# A fitted model's guesses (not first-principles results)

When a (001) slab of Mg<sub>2</sub>Ga<sub>4</sub>SnTeSe<sub>6</sub>O<sub>6</sub> in P-1 (from the bulk band edges) is calculated with ML-r²SCAN, the EA is 4.34 eV.
We ran ML-HSE on a (130) slab of SiClF<sub>3</sub> in Cmc2<sub>1</sub> (from the bulk band edges) and found that its EA is 1.66 eV.
We ran ML-HSE on a (001) slab of tarapacaite (K<sub>2</sub>CrO<sub>4</sub>) (from the bulk band edges) and found that its EA is 2.12 eV.
We ran ML-HSE on a (010) slab of Mg<sub>2</sub>Nb<sub>2</sub>O<sub>7</sub> in Cmc2<sub>1</sub> (from the bulk band edges) and found that its EA is 3.60 eV.
We ran ML-HSE on a (10-1) slab of Rb<sub>6</sub>Mg<sub>8</sub>Al<sub>2</sub>MoO<sub>17</sub> in P-1 (from the bulk band edges) and found that its EA is 0.99 eV.
When a (11-2) slab of NaIn<sub>3</sub>SiSe<sub>5</sub> in C2 (from the bulk band edges) is calculated with ML-HSE, the EA is 3.75 eV.
We ran ML-HSE on a (110) slab of Cu<sub>2</sub>ZnSnSe<sub>4</sub> in Cmc2<sub>1</sub> (from the bulk band edges) and found that its EA is 4.83 eV.
When a (111) slab of Mg<sub>2</sub>Ge in Fm-3m (from the bulk band edges) is calculated with ML-r²SCAN, the EA is 2.85 eV.
When a (001) slab of CdSi<sub>2</sub>Se<sub>3</sub>S in P-4m2 (from the bulk band edges) is calculated with ML-HSE, the EA is 3.56 eV.
We ran ML-HSE on a (110) slab of Be<sub>4</sub>SeO<sub>7</sub> in F-43m (from the bulk band edges) and found that its EA is 5.97 eV.
We ran ML-HSE on the (100) surface of BaHgCuO3 in C2/m (from the bulk band edges) and found that its EA is 2.32 eV.
When a (112) slab of BeCdSi<sub>2</sub>Sb<sub>4</sub> in I-4 (from the bulk band edges) is calculated with ML-r²SCAN, the EA is 3.96 eV.
When a (11-1) slab of Mg<sub>2</sub>PtF<sub>8</sub> in C2/m (from the bulk band edges) is calculated with ML-HSE, the EA is 5.80 eV.
When a (100) slab of KCl in P4<sub>2</sub>/ncm (from the bulk band edges) is calculated with ML-HSE, the EA is 0.51 eV.
We ran ML-r²SCAN on a (11-1) slab of NiCaO<sub>2</sub> in C2/m (from the bulk band edges) and found that its EA is 1.12 eV.
When a (010) slab of MgZn<sub>2</sub>Te<sub>3</sub> in Cc (from the bulk band edges) is calculated with ML-HSE, the EA is 3.24 eV.
When the (100) surface of YAgTe2 in P-421m (from the bulk band edges) is calculated with ML-r²SCAN+rVV10, the EA is 4.58 eV.
We ran ML-r²SCAN on a (10-1) slab of CdLa<sub>2</sub>IrO<sub>6</sub> in P2<sub>1</sub>/c (from the bulk band edges) and found that its EA is 3.91 eV.
When a (10-2) slab of Ca<sub>14</sub>Zn<sub>16</sub>Cu<sub>4</sub>GeO<sub>35</sub> in Pc (from the bulk band edges) is calculated with ML-r²SCAN, the EA is 2.85 eV.
We ran ML-HSE on a (0001) slab of YOF in R-3m (from the bulk band edges) and found that its EA is 0.96 eV.
When a (102) slab of Cd<sub>2</sub>TeSe in I-42d (from the bulk band edges) is calculated with ML-r²SCAN+rVV10, the EA is 4.67 eV.
When a (0001) slab of In<sub>3</sub>FeO<sub>6</sub> in R-3 (from the bulk band edges) is calculated with ML-r²SCAN, the EA is 4.17 eV.
When the (01-1) surface of La8Fe3O16 in P1 (from the bulk band edges) is calculated with ML-r²SCAN, the EA is 2.31 eV.
We ran ML-r²SCAN+rVV10 on a (110) slab of Cs<sub>2</sub>PbI<sub>6</sub> in Fm-3m (from the bulk band edges) and found that its EA is 6.05 eV.
When a (110) slab of C<sub>14</sub>H<sub>16</sub>N<sub>2</sub>O<sub>8</sub>Cd in P-1 (from the bulk band edges) is calculated with ML-HSE, the EA is 3.37 eV.
When a (102) slab of Cd<sub>2</sub>HgZnS<sub>4</sub> in I-42m (from the bulk band edges) is calculated with ML-HSE, the EA is 4.72 eV.
When a (101) slab of AgMg<sub>2</sub>AlS<sub>4</sub> in I-42m (from the bulk band edges) is calculated with ML-HSE, the EA is 3.05 eV.
We ran ML-HSE on a (041) slab of AgZn<sub>2</sub>Cl<sub>5</sub> in Cmcm (from the bulk band edges) and found that its EA is 3.49 eV.
We ran ML-r²SCAN+U on a (001) slab of Ca<sub>2</sub>W<sub>3</sub>O<sub>10</sub> in C2/m (from the bulk band edges) and found that its EA is 4.12 eV.
We ran ML-r²SCAN on the (012) surface of AlHfVO6 in P212121 (from the bulk band edges) and found that its EA is 5.44 eV.
We ran ML-HSE on a (10-12) slab of InAlWF<sub>6</sub> in P312 (from the bulk band edges) and found that its EA is 2.17 eV.
We ran ML-r²SCAN on a (010) slab of olivine-type LiScSiO<sub>4</sub> (from the bulk band edges) and found that its EA is 1.74 eV.